Surrogate-model predictions

When Fm-3m Pt (111) deposited on R-3 ScCl3 (0001) is calculated with estimated r2SCAN+rVV10 (remark: this method failed a lab check: work of separation), the W_sep is 0.41 J m-2. When Cmcm ZrSi2(010) on 4H SiC(11-20) is calculated with estimated r2SCAN+rVV10 (remark: this method failed a lab check: work of separation), the W_sep is 3.65 J m-2. When F-43m ScPdSb(100) on F-43m CdTe(100) is calculated with estimated r2SCAN+rVV10, the W_sep is 1.43 J m-2. When I4/mcm TiSb2 (101) deposited on Pm-3m ScAl3 (110) is calculated with estimated r2SCAN+rVV10, the W_sep is 2.04 J m-2. We ran estimated r2SCAN+rVV10 on P63/m Nb3S4 (10-10) deposited on P63/mmc Os (0001) and found that its W_sep is 2.47 J m-2. We ran estimated r2SCAN+rVV10 on Im-3m W (100) deposited on I4/mmm SrGa4 (103) and found that its W_sep is 3.34 J m-2. We ran estimated r2SCAN+rVV10 on P21/m HfTe3 (001) deposited on P4/mmm CoPt (101) and found that its W_sep is 1.26 J m-2. We ran estimated r2SCAN+rVV10 on the HfSi2 (101)/In (101) interface (remark: this method has passed no lab check, and failed one on pairs that react) and found that its W_sep is 1.47 J m-2. We ran estimated r2SCAN+rVV10 on P63/mmc Ti(10-10) on Pm-3m SrMg(110) and found that its W_sep is 2 J m-2. We ran estimated r2SCAN+rVV10 on Pm-3m Ni3Ge(111) on Pm-3m BaNbO3(111) and found that its W_sep is 2.98 J m-2. When Pbcn FeAl3Si2(100) on I41md TaP(101) is calculated with estimated r2SCAN+rVV10, the W_sep is 2.7 J m-2. When Pnma PtSi (101) deposited on P6/mmm YGa2 (0001) is calculated with estimated r2SCAN+rVV10, the W_sep is 3.22 J m-2. When Cmcm YGe (010) deposited on F-43m InSb (100) is calculated with estimated r2SCAN+rVV10 (remark: this method failed a lab check: work of separation), the W_sep is 1.31 J m-2. We ran estimated r2SCAN+rVV10 on P4/mbm YB4 (001) deposited on Pna21 MgSiN2 (010) (remark: this method failed a lab check: work of separation) and found that its W_sep is 2.68 J m-2. We ran estimated r2SCAN+rVV10 on C2/m Pt3Si (11-1) deposited on P-62m Pt2Ge (11-21) and found that its W_sep is 3.05 J m-2. When Cmcm CaAg (111) deposited on P-3m1 Ta2C (01-11) is calculated with estimated r2SCAN+rVV10, the W_sep is 2.09 J m-2. When Fm-3m ThN (111) deposited on P63/mmc Ti2InN (10-10) is calculated with estimated r2SCAN+rVV10, the W_sep is 2.02 J m-2. We ran estimated r2SCAN+rVV10 on P63/mmc Nb2AlC (0001) deposited on P21212 Pd7Se4 (110) and found that its W_sep is 4.17 J m-2. When P42/nmc ZrO2 (100) deposited on Fd-3m Ag2MoO4 (110) is calculated with estimated r2SCAN+rVV10, the W_sep is 1.41 J m-2. We ran estimated r2SCAN+rVV10 on Cmcm NiB (010) deposited on P42/mnm TiO2 (100) (remark: this method failed a lab check: work of separation) and found that its W_sep is 0.84 J m-2. When Fm-3m HfN (100) deposited on P2/c ScNbO4 (010) is calculated with estimated r2SCAN+rVV10 (remark: this method failed a lab check: work of separation), the W_sep is 1.83 J m-2. When Cmcm HfSi2 (010) deposited on P6/mmm LaCu2 (0001) is calculated with estimated r2SCAN+rVV10, the W_sep is 3.35 J m-2. When Fm-3m Pt (100) deposited on P-3m1 TiTe2 (0001) is calculated with estimated r2SCAN+rVV10, the W_sep is 1.75 J m-2. We ran estimated r2SCAN+rVV10 on Pm-3m NiAl (110) deposited on R-3m RbSmSe2 (10-14) (remark: this method failed a lab check: work of separation) and found that its W_sep is 0.67 J m-2.